Output of a DFT surrogate (not first-principles results).

We ran ML-r2SCAN on the (110) face of cubic Li₂CuAl [F4̄3m, No. 216] and found that its electron work function is 3.80 eV.
We ran ML-r2SCAN+rVV10 with HSE06 band edges on the V_S defect in monoclinic Ga₄Al₂Te₃S₃ [Cm, No. 8] (remark: further charges may be stable) and found that its (+/0) charge transition level above the VBM is 0.25 eV.